Machine-learning estimates, not calculations

Crystal	Theory	Remark	Result
Bi2Ru2O7(110) [Fd-3m]/LuIr2(110) [Fd-3m] stack	ML-r2SCAN+rVV10	-	ideal work of separation (W_sep) 3.5 J/m^2
Ia-3 Gd2O3(110) on Ama2 Sr2SnS4(100)	ML-r2SCAN+rVV10	-	ideal work of separation (W_sep) 1 J/m^2
KPrO2(10-14) [R-3m]/Te(10-10) [P3121] stack	ML-r2SCAN+rVV10	-	ideal work of separation (W_sep) 0.5 J/m^2
Fm-3m BaSe(100) on Aea2 Si2CN4(100)	ML-r2SCAN+rVV10	-	ideal work of separation (W_sep) 0.8 J/m^2
TaC(100) [Fm-3m]/Nb3B4(001) [Immm] stack	ML-r2SCAN+rVV10	-	ideal work of separation (W_sep) 5.5 J/m^2
TiSi2(111) [Fddd]/Hf2S(0001) [P63/mmc] stack	ML-r2SCAN+rVV10	-	ideal work of separation (W_sep) 3.8 J/m^2
P63/mcm Hf5Si3(10-10) on Pbcm TlF(100)	ML-r2SCAN+rVV10	this method failed a lab check: work of separation	ideal work of separation (W_sep) 1.3 J/m^2
MoO2(10-1) [P21/c]/NbPd3(101) [I4/mmm] stack	ML-r2SCAN+rVV10	-	ideal work of separation (W_sep) 3.1 J/m^2
CaPdF6(01-12) [R-3]/GeO2(10-10) [P3121] stack	ML-r2SCAN+rVV10	-	ideal work of separation (W_sep) 1.6 J/m^2
LaRh(001) [Cmcm]/CaMg2As2(0001) [P-3m1] stack	ML-r2SCAN+rVV10	this method failed a lab check: work of separation	ideal work of separation (W_sep) 1.5 J/m^2
I-4 Cu2ZnGeTe4(100) on I-4 ZnIn2Se4(100)	ML-r2SCAN+rVV10	-	ideal work of separation (W_sep) 1 J/m^2
BaNbO3(100) [Pm-3m]/Ca3WO6(001) [P21/c] stack	ML-r2SCAN+rVV10	this method failed a lab check: work of separation	ideal work of separation (W_sep) 2.8 J/m^2
film of La(111) on ZrO2(001) (tetragonal zirconia type)	ML-r2SCAN+rVV10	this method failed a lab check: a work of adhesion's change between two substrates	separation work 1.8 J/m^2
film of Ni(111) on anti-CdI2-type Ta2C(01−11)	ML-r2SCAN+rVV10	this method has passed no lab check, and failed one on pairs that react	separation work 4.3 J/m^2
SrPd2(111) [Fd-3m]/BaMg2Sb2(0001) [P-3m1] stack	ML-r2SCAN+rVV10	this method failed a lab check: work of separation	ideal work of separation (W_sep) 1.3 J/m^2
PtSe2(0001) [P-3m1]/BiO2(100) [C2/c] stack	ML-r2SCAN+rVV10	this method failed a lab check: work of separation	ideal work of separation (W_sep) 0.3 J/m^2
Pnma Ru2Si(100) on P-3m1 Zr5Te6(10-10)	ML-r2SCAN+rVV10	-	ideal work of separation (W_sep) 3.1 J/m^2
Fm-3m Li2Te(111) on I41/a SrMoO4(001)	ML-r2SCAN+rVV10	-	ideal work of separation (W_sep) 0.6 J/m^2
Cu(110) [Fm-3m]/CaZnF4(001) [I41/a] stack	ML-r2SCAN+rVV10	this method failed a lab check: work of separation	ideal work of separation (W_sep) 0.6 J/m^2
CoCr2O4(100) [Fd-3m]/MgO(100) [Fm-3m] stack	ML-r2SCAN+rVV10	-	ideal work of separation (W_sep) 1.3 J/m^2
Mo3B2(110) [P4/mbm]/NdHg(110) [Pm-3m] stack	ML-r2SCAN+rVV10	-	ideal work of separation (W_sep) 3.2 J/m^2
CrSi2(10-10) [P6222]/ZnTe(110) [F-43m] stack	ML-r2SCAN+rVV10	-	ideal work of separation (W_sep) 1.6 J/m^2
P4/mmm CuAu(001) on Pm-3m TiTc(110)	ML-r2SCAN+rVV10	-	ideal work of separation (W_sep) 3.9 J/m^2
Fm-3m Pd(111) on P4/mmm FeNi(001)	ML-r2SCAN+rVV10	-	ideal work of separation (W_sep) 4.8 J/m^2
LaPb3(110) [Pm-3m]/Pd(110) [Fm-3m] stack	ML-r2SCAN+rVV10	-	ideal work of separation (W_sep) 3.3 J/m^2
Bi3Se4(0001) [R-3m]/ScS(100) [Fm-3m] stack	ML-r2SCAN+rVV10	-	ideal work of separation (W_sep) 0.9 J/m^2
RbAu(110) [Pm-3m]/Ge(100) [Fd-3m] stack	ML-r2SCAN+rVV10	-	ideal work of separation (W_sep) 1.3 J/m^2
BaTiO3(100) [Amm2]/Li2S(111) [Fm-3m] stack	ML-r2SCAN+rVV10	-	ideal work of separation (W_sep) 0.9 J/m^2
HfTe3(001) [P21/m]/Ta2C(01-11) [P-3m1] stack	ML-r2SCAN+rVV10	-	ideal work of separation (W_sep) 1.6 J/m^2
film of La(111) on wolframite-type InTaO4(−111)	ML-r2SCAN+rVV10	this method failed a lab check: a work of adhesion's change between two substrates	separation work 2.9 J/m^2
BeSe(100) [F-43m]/RbAlF4(001) [P4/mbm] stack	ML-r2SCAN+rVV10	-	ideal work of separation (W_sep) 0.2 J/m^2
CoSi(100) [P213]/ZnGa2Te4(100) [I-4] stack	ML-r2SCAN+rVV10	this method failed a lab check: work of separation	ideal work of separation (W_sep) 1 J/m^2